# A fitted model's guesses for real and hypothetical materials (not simulated directly)

ML-r²SCAN run on Ti2CoP [Amm2] finished: ħω_p (max) = 3.10 eV
ML-r²SCAN run on V4Cr3Fe [P4/mmm] finished: ħω_p (max) = 4.98 eV
ML-r²SCAN run on Sr2Te18Pd [P-3] finished: ħω_p (max) = 2.88 eV
ML-r²SCAN run on MgY2Rh4Zn [R-3m] finished: ħω_p (max) = 4.92 eV
ML-r²SCAN run on Zr2FeIrGe2 [Ibam] finished: ħω_p (max) = 2.26 eV
ML-r²SCAN run on Ag6GeSn [P4/mmm] finished: ħω_p (max) = 7.45 eV
ML-r²SCAN run on TcRu6Al5 [Immm] finished: ħω_p (max) = 4.25 eV
ML-r²SCAN run on TiCrB2 [Amm2] finished: ħω_p (max) = 2.12 eV
ML-r2SCAN+rVV10 run on BaSrSc4AgBi3 [P-3m1] finished: ħω_p (max) = 2.05 eV
ML-r²SCAN run on ZrNi5Zn4 [P4/mmm] finished: ħω_p (max) = 5.14 eV
ML-r²SCAN run on Nb6MnAl [Amm2] finished: ħω_p (max) = 3.82 eV
ML-r2SCAN+rVV10 run on Sc8Bi3TeS4 [R-3m] finished: ħω_p (max) = 3.13 eV
ML-r²SCAN run on YIrGaMg4 [P-6m2] finished: ħω_p (max) = 4.46 eV
ML-r²SCAN run on Sc4MnGaRh2S11 [P2/m] finished: ħω_p (max) = 1.38 eV
ML-r2SCAN+rVV10 run on Sr4BiOTe [Cmcm] finished: ħω_p (max) = 2.64 eV
ML-r2SCAN+rVV10 run on Ca2LaSi2 [P-3m1] finished: ħω_p (max) = 2.42 eV